Estimated by a model fitted to DFT

Crystal  System  Method  Result
monoclinic HfO2  extra, interstitial sodium atom beside carbon substituting for hafnium  ML-estimated HSE06  association energy for C_Hf(+3) + Na_i(+1) → C_Hf–Na_i(+4) 0.45 eV
4H-SiC  Cl on the C sublattice with F occupying one C site as its nearest neighbour  ML-predicted HSE06  binding energy (positive if they attract) (Cl_C(+1) + F_C(+1) → Cl_C–F_C(+2)) 1.2 eV